This document contains no calculations or measurements, only machine-learned estimates of what each named method would give. Some random noise has been added.

Using ML-hybrid DFT (HSE06), we find that the binding energy (positive if they attract) (between neutral defects) for a nearest-neighbor Li_B–Nbᵢ pair in cubic BAs is 3.3 eV.
Based on ML-r2SCAN+rVV10, the work of separation (relaxed separated slabs minus the joined interface, per unit area, with the impurity on its preferred side) for the Pd(001)-on-RuO$_2$(110) interface carrying 9.2e14 F atoms per square centimetre (remark: this method has passed no lab check, and failed one on pairs that react) is estimated at about 1.6 J/m².
This section concerns the Zn_{i}–Sn_{Ge} center in α-Ge, whose pair binding energy for neutral pair from neutral constituents (positive means attraction) in ML-hybrid DFT (HSE06) is about 0.4 eV.
In this work, the binding energy (positive if they attract) (between neutral defects) for a N_Se-Clᵢ pair in 2H-WSe₂ (P6₃/mmc) at the ML-hybrid DFT (HSE06) level is 1.7 eV.
For a carbon–gold defect pair (C_{Zr}–Auᵢ) in zircon-type ZrSiO₄, the binding energy E_b (> 0 is attractive) for neutral defects at the ML-hybrid DFT (HSE06) level of theory is 3.4 eV.
In the ML-DFT (r2SCAN) description of an extra Li atom between lattice sites at the ZrIr$_3$/Si(111) interface (remark: an idealized interface), the segregation energy (final minus initial energy as the dopant leaves the semiconductor interior for the best interface site) is -1.00 eV.
Result for interstitial Zr at the interface between ScSi (CrB type) and SiGe(100) (remark: an idealized interface), ML-DFT (r2SCAN) level, minimum segregation energy (interface minus semiconductor interior, at the most favourable site): about -2.2 eV.
When Ti$_2$N(111) covered first with F impurities at 1.0e15 cm⁻² and then with Pb(001) (remark: not checked against measurements) is treated with ML-DFT (r2SCAN), the relaxed adhesion energy (work per area to split the interface, minimized over which surface keeps the impurity) is 0.12 J/m².
Note on the Ni(001)-on-corundum-type Al$_2$O$_3$(11-20) interface carrying an amount of Al equivalent to 3/4 ML (remark: not checked against measurements): relaxed film-substrate work of separation with ML-DFT (r2SCAN) is 1.55 J/m².
In the ML-DFT (r2SCAN) description of substitutional P on the Si site sitting between the PtGe$_2$ film and the Si(110) surface (remark: an idealized interface), the segregation energy (negative when the best interface site is more stable than a site inside the semiconductor) is -1.6 eV.
Entry for the cobalt-zinc pair (Co_i–Zn_i) in diamond-cubic Ge (Fd-3m): ML-hybrid DFT (HSE06) binding energy (isolated defects minus complex) for neutral defects = 1.2 eV.
This section concerns Sb(O)-Sc(i) in wurtzite zinc oxide, whose association energy for neutral defects (> 0 is attractive) in ML-hybrid DFT (HSE06) is 2.05 eV.
In ML-hybrid DFT (HSE06), the pairing energy (positive if bound) for neutral defects associated with a vacancy of N next to interstitial Mo in wurtzite GaN (P63mc) is 3.21 eV.
Entry for the Ag(001)/MoO$_2$(100) interface after the addition of 1.0e15 atoms/cm² of H (remark: this method has passed no lab check, and failed one on pairs that react): ML-r2SCAN+rVV10 relaxed work of separation (impurity left on the energetically preferred surface) = about 1.35 J/m².
For the Mo$_{i}$–As$_{Ge}$ pair in Ge, we find the ML-hybrid DFT (HSE06) binding energy (positive if they attract) (between neutral defects) to be about 0.68 eV.
Method: ML-hybrid DFT (HSE06); property: binding energy (positive if they attract) (between neutral defects); structure: Ru on Si's site next to Sc on Si's site in diamond cubic Si (Fd-3m); value: about 1.90 eV.
The value we adopt for the ML-DFT (r2SCAN) work of separation after relaxation of the In(101)/TeO$_2$(101) stack with 1.33 ML of H between the layers (remark: not checked against measurements) is 0.0 J/m².
